Sr2Ge2As3 (space group C2/m, no. 12) by ML-r2SCAN+rVV10 => predicted energy gap 0.0 eV
Nb4Mn3 (space group I4/mmm, no. 139) by ML-r²SCAN => predicted energy gap 0.0 eV
InBiO3 (space group R-3c, no. 167) by ML-r²SCAN => predicted energy gap 3.1 eV
Bi2Li2RbSbTe3S3 (space group C2/m, no. 12) by ML-r2SCAN+rVV10 => predicted energy gap 1.3 eV
Ti3Li4Na2Cl18 (space group R-3, no. 148) by ML-r2SCAN+rVV10 => predicted energy gap 2.5 eV
V7Zr4Ca4BO28 (space group P1, no. 1) by ML-r²SCAN => predicted energy gap 0.4 eV
La4BiTe4 (space group I4/m) by ML-r²SCAN => predicted energy gap 0.0 eV
La7As5P (space group Cmcm, no. 63) by ML-r2SCAN+rVV10 => predicted energy gap 0.0 eV
Hg3ScY9Te11 (space group Immm, no. 71) by ML-r2SCAN+rVV10 => predicted energy gap 0.0 eV
ZrSc14Y (space group P4/mmm, no. 123) by ML-revTPSS => predicted energy gap 0.0 eV
Zn4P6ON12 (space group I-43m) by ML-r²SCAN => predicted energy gap 3.5 eV
DyAl5Cu7PdRh2 (space group I4/mmm) by ML-r²SCAN (remark: 4f levels left out) => predicted energy gap 0.0 eV